Estimates from a network trained on simulations for real and hypothetical materials (not first-principles results).

Q: What does ML-r2SCAN+rVV10 shifted to the HSE06 gap give for ZrHSCl (R3m)?
A: The reciprocal dispersive power is 10.1.

Q: What does ML-r2SCAN meta-GGA give for monoclinic Pb₂O(PO₄)₂ (C2/m, no. 12) (T = 300 K)?
A: The 90% thermal conductivity accumulation frequency is 230 cm-1.

Q: What does ML-r2SCAN meta-GGA give for CaMg3(MnO3)4 (C2) (at 300 K)?
A: The lattice thermal diffusivity is 3.60 mm²/s.

Q: What does ML-r2SCAN meta-GGA give for monoclinic Ca₄YCuSi₂Ni₂Pd₅ (C2/m, no. 12)?
A: The mean sound speed is 2.60 km s⁻¹.

Task: estimate the ML-r2SCAN meta-GGA result for tetragonal Na₃LiY₄S₈ (I4̄m2, no. 119) (T = 300 K).
Answer: κ_lat 2.27 W/m-K

Q: What does ML-r2SCAN meta-GGA give for monoclinic Ta₂RhSi (P2₁/m, no. 11)?
A: The density is 13.1 g/cm^3.

Q: What does ML-r2SCAN+rVV10 shifted to the HSE06 gap give for monoclinic C₁₂H₉Cl₂BN₃S (Cc, no. 9)?
A: The 589 nm birefringence is 0.86.

Q: What does ML-r2SCAN meta-GGA give for tetragonal MgNb₄Ru₅ (P4/mmm, no. 123)?
A: The Drude plasma energy (maximum over directions) is 4.29 eV.

Task: estimate the ML-r2SCAN+rVV10 shifted to the HSE06 gap result for monoclinic SrY₂Ga₂Se₂Br₁₀ (P2/c, no. 13).
Answer: photon energy hν at the 1 per micron onset of direct absorption 3.90 eV

Task: estimate the ML-r2SCAN meta-GGA result for orthorhombic Mg₂Ag (Cmcm, no. 63).
Answer: negative of the ratio of the real to the imaginary part of the permittivity at 633 nm 1.41

Q: What does ML-r2SCAN meta-GGA give for tetragonal Ni₃Au₂In (P4/mmm, no. 123)?
A: The ratio of bulk modulus to shear modulus is 4.02.

Q: What does ML-r2SCAN meta-GGA give for orthorhombic LaCo₂Al₄ (Cmmm, no. 65)?
A: The ε″ (interband, 3 eV) is 15.1.